ML estimates for known or invented materials (not simulated directly).

ML-r2SCAN+U run on C18CrLa3Mn3Ti2 (space group P-1) finished: estimated band gap = 0.00 eV
an ML model of a dielectric-dependent hybrid + SOC run on SrTiO3/BaHf0.25Ge0.75O3 on LaAlO3(001) (remark: this method failed a lab check) finished: VBM of the first layer relative to the second layer = 0.28 eV
ML-r2SCAN+rVV10 run on Cs2GeOS2 (space group C2/m) finished: electron band mass = 0.47 mₑ
ML-r2SCAN+rVV10 run on Y5Bi4Te5 (space group I4/mmm), (101) surface finished: surface formation energy = 0.72 J/m²
ML-r2SCAN+rVV10 with HSE06 band edges run on cubic Na2S(111) on trigonal Ag2BaS2(0001) finished: VBM of the film relative to the substrate = -0.71 eV
ML-r2SCAN meta-GGA run on Dy3Ga5Yb (space group P-3) finished: bulk modulus B0 = 68 GPa
ML-GGA-PBEsol run on IrPtZr (space group P-62m), (20-21) surface finished: surface formation energy = 2.28 J/m²
ML-r2SCAN meta-GGA run on Ti8NiPt8Ge8 (space group F-43m), at 300 K finished: lattice thermal conductivity κl in the absence of isotopic disorder = 15.8 W/(m K)